In place of calculations or measurements, all entries below give a machine-learned model's estimate of what the named method would yield. Some random noise has been added.

For reference, the surrogate HSE06 binding energy (positive if they attract) (between neutral defects) for In on Si's site next to Zr on Ge's site in zinc-blende SiGe (F-43m, an ordered alloy) is 0.2 eV.
The short answer is that the surrogate r²SCAN+rVV10 relaxed separation work for the NiAl(110)/LaAlO3(10-10) boundary decorated with Cl at 11.4 atoms per nm² (remark: this method failed a lab check: a work of adhesion's change between two substrates) is 0.5 J m-2.
The surrogate r²SCAN+rVV10 result for the relaxed separation energy per unit area of the Hf(0001)/CoSi(001) interface with B at a dose of 5.2e14 cm^-2 (remark: this method has passed no lab check, and failed one on pairs that react) is 4.7 J m-2.
The surrogate HSE06 data give the binding energy E$_{b}$ for neutral pair from neutral constituents (isolated defects minus complex) for the Ge$_{Si}$–Sb$_{Si}$ center in diamond cubic silicon as 0.2 eV.
For the segregation energy per dopant atom of an interface between RhO2 and Si(110) containing one Co atom in an interstitial position (remark: an idealized interface), surrogate r²SCAN yields -0.44 eV.
Modelling the La-on-W substitution paired with the La_W substitutional defect at nearest-neighbour distance in ML WSe2 with surrogate HSE06, one finds that the complex binding energy (sum of the two neutral formation energies minus that of the neutral pair) is 0.9 eV.
Q: What is the surrogate HSE06 vacancy-dopant cluster binding energy (amount by which the neutral cluster lies below all its isolated neutral parts) for the N2ZnV complex in diamond cubic Si (Fd-3m)? A: 6.6 eV.
Within the surrogate r²SCAN approximation, the segregation energy (dopant energy at the best interface site minus that inside the semiconductor) for the TaS2/Si(001) interface with the Ge-on-Si substitution (remark: an idealized interface) takes the value about 0.1 eV.
In this work, the binding energy of the complex (energy released on pairing) for neutral defects for iron at a substitutional site paired with a hydrogen interstitial defect (Fe_Ge–H_i) in Ge at the surrogate HSE06 level is about 2.0 eV.
In the surrogate HSE06 description of Au on the Mo sublattice in the first coordination shell of the S monovacancy in ML MoS2, the neutral-pair binding energy is about 2.4 eV.
With exchange and correlation described by surrogate r²SCAN, the segregation energy per atom (most stable interface position minus a position inside the semiconductor) for Si substituting for Ge where PdGe meets Ge(001) (remark: an idealized interface) is about -0.51 eV.
